Neural-network predictions for real and hypothetical materials (not simulated directly).

At the ML-r²SCAN+rVV10 level, Ti3Ge5Mo2Br12Cl18 (space group Pnma) shows an energy offset between the first and second valence bands of 0.002 eV.

According to ML-DFT (r2SCAN), Ga4CuLa5 (space group P4/mmm) has an E-modulus of 65 GPa.

According to ML-DFT (r2SCAN), Er2Mg3Zn2 (space group C2/m) has an interband part of Im ε(ω) at a photon energy of 1.5 eV of 21.4.

At the ML-r²SCAN+rVV10 with HSE06 band edges level, a Sr3P4(010) (Fdd2)/KI(100) (Fm-3m) junction shows a conduction band lineup (Sr3P4 measured from KI) of -0.67 eV.

At the ML-DFT (r2SCAN) level, CdZn3S4 (space group Pmn21) shows a vibrational free energy at 50 K of 37.1 meV atom⁻¹.

At the ML-r²SCAN+SOC level, discandium trisulfide (space group P-1) shows a r2SCAN gap with SOC of 1.62 eV.

According to ML-DFT (r2SCAN), LaAgTiO4 (space group P4/nmm) has a Debye temperature of 371 K.

At the ML-DFT (r2SCAN) level, Zr3HfSb4 (space group P3m1) shows a DOS at the Fermi level of 0.403 per eV per atom.

At the ML-hybrid DFT (HSE06) level, Bi2Ca2O5 (space group P-1) shows a refraction index of 2.06.

According to ML-DFT (r2SCAN), Hg2CuF8 (space group C2/m) has a ρλ product along the best axis of 28.1 ×10⁻¹⁶ Ω m².

At the ML-r²SCAN+rVV10 with HSE06 band edges level, Ti-site Nb (Nb_Ti) in Ca2Ti3S8 (space group C2/m) (growth conditions giving the lowest defect formation energy) (remark: further charges may be stable) shows an E_f(q = -1, E_F = E_VBM) of 2.27 eV.

According to ML-r²SCAN+rVV10 with HSE06 band edges, a CdSe(110) (F-43m)/LiC(011) (Immm) junction has a conduction band lineup (CdSe measured from LiC) of -1.69 eV.

According to ML-DFT (r2SCAN), Zr6PdAu5 (space group C2/m) has an elastic stiffness constant C44 of 67.7 GPa.

According to ML-r²SCAN with HSE06's shift, amorphous Al63Si33Mg4 oxide (remark: a learned potential made the glass; this method failed a lab check) has a n (λ = 633 nm) of 1.604.

According to ML-DFT (r2SCAN), In4Ga4La3 (space group Immm) has an elastic stiffness constant C13 of 38 GPa.

At the ML-r²SCAN+rVV10 shifted to the HSE06 gap level, Sn2AgNaBr6 (space group R3) shows an ideal solar cell efficiency η (thickness L = 0.5 μm, direct absorption) of 1.5 %.

According to ML-hybrid DFT (HSE06), TlHfO(AsO4) (space group P21/c) has a predicted minimum vertical gap between the valence and conduction bands of 4.91 eV.

At the ML-DFT (r2SCAN) level, Bi4Cu3Lu3(321) surface (space group I-43d) (from the bulk band edges) shows an electron affinity of 3.89 eV.

At the ML-DFT (r2SCAN) level, NaPTiO5 (space group P-1) shows a Debye temperature of 601 K.

At the ML-r²SCAN+rVV10 level, YCaSb (space group I4/mmm) shows a DOS(E_F) (with SOC) of 0.516 per eV per atom.

At the ML-r²SCAN+U level, MnRb2TeO6 (space group P-3m1) (for T = 300 K) shows a lattice thermal diffusivity (D_lat) of 3.89 mm²/s.

At the ML-r²SCAN+U and HSE06 level, Co3TiO8 (space group Cc) shows a max. thickness-shear k² of 0.9 %.

According to ML-r²SCAN+U, the (10-12) surface of BaAl2O4 (space group P6322) has an offset of occupied surface levels above the VB edge of 1.78 eV.

At the ML-DFT (r2SCAN) level, Ir2Ga16Lu4Ca5Ba (space group Pmm2) shows an elastic stiffness constant C66 of 53.7 GPa.